Formula & Symmetry & System & Functional & Remark & Result \\
\hline
NaAl16SbO13F28 & P-1 & at 300 K & ML-DFT (r2SCAN) & - & frequency at 90% cumulative lattice thermal conductivity 286 1/cm \\
La$_9$Y$_3$Al$_4$S$_{24}$ (lanthanum yttrium aluminum sulfide) & #71 & - & ML-r2SCAN+rVV10 & - & high-frequency edge of the phonon DOS 496 1/cm \\
SmBiSnO$_6$ (samarium bismuth tin oxide) & #163 & - & ML-DFT (r2SCAN) & - & electron Fröhlich coupling constant 1.7 \\
Zr$_5$MnSb$_2$ (zirconium manganese antimonide) & #140 & - & ML-DFT (r2SCAN) & - & inverse volume compressibility 107 GPa \\
CuBCr4Se8 & F-43m & - & ML-DFT (r2SCAN) & - & phonon band centre 204 1/cm \\
trigonal Fe$_3$B$_7$O$_{13}$Cl boracite & - & - & ML-r2SCAN shifted to the HSE06 gap & - & static refractive index n(0) 1.7 \\
CdTe$_2$ (cadmium telluride) & #47 & - & ML-r2SCAN+rVV10 & - & mean imaginary part of the interband dielectric function from 800 to 2500 nm 9 \\
BaBi$_2$O$_4$ (barium bismuth oxide) & #12 & nitrogen substituting for oxygen (N$_{\mathrm{O}}$), optimal growth conditions for forming the defect & ML-r2SCAN+rVV10 with HSE06 band edges & further charges may be stable & energy of formation for net charge +2 with the electron chemical potential at the VBM 0.7 eV \\